Estimated by a model fitted to DFT

crystal  space group  case  method  remark  result
alpha-quartz SiO2  -  vacancy on the O sublattice paired with a P-on-O substitution  surrogate HSE06  shallow levels aren't counted  transition level above valence band (+3/+2) 0.49 eV
3C-SiC  F-43m  Cu-on-C substitution paired with a B-on-Si substitution  ML-predicted HSE06  -  binding energy (positive if they attract) (B_Si(-1) + Cu_C(0) → B_Si–Cu_C(-1)) 1.66 eV